# Neural-network predictions for real and hypothetical materials (not first-principles results)

ML-DFT-r2SCAN run on intermetallic HfPd8Au2 (space group C2/m) finished: estimated band gap = 0.00 eV
ML-DFT-r2SCAN run on yttrium magnesium iridium carbide (Y2MgIrC) (space group Pc) finished: estimated band gap = 0.00 eV